This document contains no calculations or measurements, only machine-learned estimates of what each named method would give. Some random noise has been added.

Using ML-r²SCAN+rVV10, we find that the work of separation (relaxed, with the impurity staying on whichever surface gives the lower energy) for a layer of Sn(100) on a substrate of LiF(001) (rock salt structure) with Cl at a dose of 1.1e15 cm^-2 sandwiched between them (remark: this method failed a lab check: a work of adhesion's change between two substrates) is 0.24 J m-2.
As for the W(110)/TiN(110) (rock salt structure) junction incorporating N at 0.82 monolayer coverage (remark: not checked against measurements), the relaxed work of separation (impurity left on the energetically preferred surface) with ML-r2SCAN meta-GGA comes out at 2.64 J m-2.
Our ML-r2SCAN meta-GGA estimate of the relaxed work of separation (impurity left on the energetically preferred surface) for Cu(111) on LiNbO3(11-20) (lithium niobate structure) with 2.4 atoms of Cl per square nanometre between them (remark: not checked against measurements) is about 0.4 J m-2.
For Co(0001) on CaF2(111) (fluorite structure) with B at 2/3 monolayer coverage between them (remark: not checked against measurements), the relaxed work of separation expected from ML-r2SCAN meta-GGA is 0.33 J m-2.
